Machine-learning estimates, not calculations

Formula & Method & Work of separation W_sep [J/m²] \\
\hline
Pm-3m cobalt aluminide (100)/Pbcn divanadium carbide (110) stack & ML-estimated r²SCAN+rVV10 & 5.97 \\
R-3m magnesium cyanamide (01-12)/R-3c gallium oxide (10-11) stack & ML-estimated r²SCAN+rVV10 & 0.88 \\